Machine-learning estimates (not simulated directly).

ML-r2SCAN run on Zn15AlTe8Se8 [No. 8], (100)-oriented surface finished: surface energy = 0.41 J/m^2
ML-r2SCAN run on Sc19Zr8N26 [No. 225] finished: shear modulus μ = 169 GPa
ML-r²SCAN+rVV10 run on (NO)(B2F7) [No. 127] finished: estimated Eg = 3.14 eV
ML-r²SCAN+rVV10 run on KTaWNiSe6 [No. 174], (0001)-oriented surface finished: ionization potential (IP) = 2.99 eV
ML-r²SCAN+rVV10 run on non-crystalline Ge27La19Sb7Se47 (remark: a learned potential made the glass) finished: Young's modulus E = 34.3 GPa
ML-HSE06+SOC run on In0.1875Al0.8125As0.0625P0.9375/In0.0625Al0.9375As interface (substrate: GaAs(001)) (remark: this method failed a lab check) finished: ΔEv (In0.1875Al0.8125As0.0625P0.9375 relative to In0.0625Al0.9375As) = -0.34 eV
ML-r2SCAN run on Rh4Zn3As [No. 229] finished: compression modulus = 203 GPa
ML-r²SCAN+rVV10 run on C14H12N2NiO4 [P21/c] finished: estimated Eg = 2.26 eV